* NZrBi2 (P4/mmm): ML-DFT (r2SCAN) mean sound speed 1.55 km/s
* In10H26O6P2Sn (P-1): ML-r2SCAN+rVV10 mean sound speed 1.66 km/s
* Sr8ZnGa2 (C2/m): ML-DFT (r2SCAN) mean sound speed 2.00 km/s
* La2Al4FeCo3Ge3 (P4/mmm): ML-DFT (r2SCAN) mean sound speed 3.58 km/s
* Ge2O3(SO4) (Pmn21): ML-r2SCAN+rVV10 mean sound speed 2.28 km/s
* LuIrO4 (Cmc21): ML-DFT (r2SCAN) mean sound speed 3.02 km/s
* NiCr2FeIr2Al2 (P-4m2): ML-DFT (r2SCAN) mean sound speed 3.09 km/s
* Mn-Zn-In compound MnZn6In (C2/m): ML-DFT (r2SCAN) mean sound speed 2.18 km/s
* Ga-Zr-Al compound GaZrAl2 (Amm2): ML-DFT (r2SCAN) mean sound speed 4.31 km/s
* Ni-Pd-Pt compound Ni2Pd9Pt (P4/mmm): ML-DFT (r2SCAN) mean sound speed 2.54 km/s
* AlW4S8 (aluminum tungsten sulfide) (F-43m): ML-DFT (r2SCAN) mean sound speed 3.21 km/s
* AgSnAsSe3 (P21/m): ML-r2SCAN+rVV10 mean sound speed 1.79 km/s
* Mg-Zn-Ga compound MgZn9Ga2 (I-42m): ML-DFT (r2SCAN) mean sound speed 1.94 km/s
* CrIn2MoSe8 (chromium indium molybdenum selenide) (P42/mnm): ML-r2SCAN+rVV10 mean sound speed 1.83 km/s
* Zr2RhPdN4 (zirconium rhodium palladium nitride) (Amm2): ML-DFT (r2SCAN) mean sound speed 3.67 km/s
* Sc-Mn-Co-Ir compound Sc2Mn3Co2Ir3 (P63/mmc): ML-DFT (r2SCAN) mean sound speed 2.88 km/s
* Sr2LaO3 (strontium lanthanum oxide) (I4/mmm): ML-DFT (r2SCAN) mean sound speed 3.63 km/s
* Co2Fe4TeSe5 (Pm): ML-DFT (r2SCAN) mean sound speed 1.93 km/s
* La-Al-Sn compound La4Al3Sn (R-3m): ML-DFT (r2SCAN) mean sound speed 2.42 km/s
* Mn-Tl compound Mn3Tl5 (I4/m): ML-DFT (r2SCAN) mean sound speed 1.33 km/s
* La3NiAl2Cu2Sn (Amm2): ML-DFT (r2SCAN) mean sound speed 2.36 km/s
* Nd7Ta10AlO37 (neodymium tantalum aluminum oxide) (C2/c): ML-DFT (r2SCAN) mean sound speed 3.30 km/s
* VNi14Al (P4/mmm): ML-DFT (r2SCAN) mean sound speed 3.74 km/s
* Zr-Cu-Al compound ZrCu3Al (P21/m): ML-DFT (r2SCAN) mean sound speed 2.88 km/s
* Li4BiScO6 (C2): ML-DFT (r2SCAN) mean sound speed 3.61 km/s
* Ce3PuIn12Te7 (C2/m): ML-r2SCAN+rVV10 mean sound speed 1.92 km/s
* Pb3VO7 (lead vanadium oxide) (P-1): ML-DFT (r2SCAN) mean sound speed 1.98 km/s
* ScRh2Bi (Fm-3m): ML-DFT (r2SCAN) mean sound speed 1.62 km/s
* Ba2Ni3CuSi2 (barium nickel copper silicide) (P-6): ML-DFT (r2SCAN) mean sound speed 2.44 km/s
* Ta-Zn-Ni-Pt compound Ta15Zn12Ni18Pt2 (P-6m2): ML-DFT (r2SCAN) mean sound speed 2.76 km/s
* La2Te2O7 (I41/a): ML-r2SCAN+U mean sound speed 2.77 km/s
* CaRuCuC2 (calcium ruthenium copper carbide) (P4/mmm): ML-DFT (r2SCAN) mean sound speed 3.65 km/s